Estimated by a model fitted to DFT

When diplatinum silicide (100) on potassium magnesium fluoride (100) is calculated with ML-r2SCAN+rVV10 (remark: this method failed a lab check: work of separation), the ideal work of separation is 0.52 J m⁻².
We ran ML-r2SCAN+rVV10 on aluminum(111) on titanium monoboride (210) (FeB type) (remark: this method has passed no lab check, and failed one on pairs that react) and found that its ideal work of separation is 3.43 J m⁻².